{"compound": "Y4GeO8", "space_group": "Pnma", "system": "nitrogen substituting for oxygen", "method": "ML-r2SCAN with HSE06 band edges", "remark": "further charges may be stable", "(1+/0) defect level above the top of the valence band [eV]": 1.2}
{"compound": "amorphous Hf43Ta27Zr17Al13 oxide", "method": "ML-DFT (r2SCAN)", "remark": "a learned potential made the glass", "total dielectric constant (electronic + ionic)": 18}
{"compound": "BiPS4", "space_group": "I41/amd", "method": "ML-DFT (r2SCAN)", "static dielectric constant": 36}
{"compound": "CsAs4O6I", "space_group": "P6/mmm", "method": "ML-r2SCAN+rVV10", "average electron effective mass [mₑ]": 0.5}